Estimates, from a fitted model

For each compound: ML-estimated lattice parameter [Å]; ML-estimated enthalpy of formation ΔH_f [eV/atom]; ML-estimated bulk modulus K [gigapascals]; ML-estimated Young's modulus [GPa]; ML-estimated thermal conductivity κ [W/mK]
hexagonal IrPd2Zn3 (P6/mmm), 3.608 -0.46 170 171 76
cubic Lu2S7W2 (Fd-3m), 9.71 -1.36 90 99 3.37
trigonal PrSb2Zn2 (P-3m1), 4.435 -0.61 58 67 11.5
cubic Nb6Ni16Sn7 (Fm-3m), 7.34 -0.32 160 146 7.4
tetragonal Ge3RhTe (I4mm), 4.986 -0.31 90 111 10.1
NaCdCO3F (P-6m2), 4.975 -1.90 67 61 2.14
tetragonal GaInO6Te (P4_2nm), 4.699 -1.73 190 231 15.0
cubic P7Ru9Sb8 (Fm-3m), 6.52 -0.40 150 239 11.5